Surrogate-model predictions

[ML-predicted r²SCAN+rVV10] C2/m As2Te3(201) on Fm-3m Li2Se(110): work of separation per unit area = 0.29 J/m^2
[ML-predicted r²SCAN+rVV10] tetragonal ThCl4(001)/cubic CdS(110) junction: work of separation per unit area = 0.25 J/m^2
[ML-predicted r²SCAN+rVV10] orthorhombic PtGe(011)/hexagonal ScB2(10-11) junction: work of separation per unit area = 2.48 J/m^2
[ML-predicted r²SCAN+rVV10] tetragonal MnGa(001)/trigonal IrGe4(10-11) junction: work of separation per unit area = 2.91 J/m^2